Estimates, from a fitted model

For each compound: ML-estimated band gap [eV]; ML-estimated bulk modulus [GPa]
Lu$_2$Se$_5$Sn (Pnma, #62) | 1.0 61
O$_7$Rb$_2$Ti$_3$ | 3.4 89
Cs1.92Rb0.08NbCuSe4 | 2.2 18.2
NiCl$_{1.95}$Br$_{0.05}$ (R$\bar{3}$m, #166) | 3.4 25.5
Zn$_{0.3}$Be$_{0.7}$Se | 3.9 79
AsErS$_4$ | 2.4 42.7
V3Te4Rh2O15F7 | 1.8 42.8
Os$_{0.92}$Ir$_{0.08}$Se$_2$ | 1.0 163
Ga$_{0.878}$In$_{0.122}$As$_{0.1}$Sb$_{0.9}$ | 0.59 57
Fe$_{0.08}$Mn$_{0.92}$Si$_2$ | 0.62 156
Hf$_3$N$_5$Y | 1.6 206
Ce2Gd9V2Ga3O26 | 2.9 143
EuErCuSe3 | 1.8 51
Si5Te3.95Se0.05 | 1.1 26.1
Nd$_{0.25}$La$_{1.75}$O$_3$ | 5.2 121
CrNaO$_6$Se$_2$ | 3.0 43.2
RbScSe1.92S0.08O6 | 5.1 33.1
Sr4Cu2HgMo2O13 | 2.1 114
H$_7$LaMg$_2$Zn | 2.7 55
LiCdGa$_{0.06}$P$_{0.94}$ | 1.4 57
Ba$_4$Bi$_{0.18}$Sb$_{2.82}$S$_8$Cl | 2.0 32.1
C$_2$InIrO$_6$ | 3.0 94
InAs0.58Sb0.42 | 0.13 54
Cu$_{1.98}$Ag$_{0.02}$CdGeSe$_4$ | 1.2 64
C$_9$Cl$_{17}$N$_{12}$Rb$_9$Se$_2$ | 3.6 11.6
Ba$_2$BiO$_6$P (Pnma, #62) | 3.4 67
Ge$_{1.6}$Si$_{0.4}$As$_2$Te$_2$S$_3$ | 1.4 27.3
CoLa$_2$O$_6$Zr | 2.3 151
Cd$_2$O$_4$Se (Fddd, #70) | 3.8 67
KAl5Cd4S12 | 3.3 36.5
Cs$_2$Te$_{0.95}$Se$_{0.05}$O$_4$ | 4.0 25.0
Cs$_2$AgBiBr$_{2.6}$I$_{3.4}$ (Fm$\bar{3}$m, #225) | 2.0 20.8